LaPd3/CdZnTe2(110) contact
functional: ML-r2SCAN
specific interfacial energy: -0.09 J/m²

CaPb3/Si(100) contact
functional: ML-r2SCAN
specific interfacial energy: 0.61 J/m²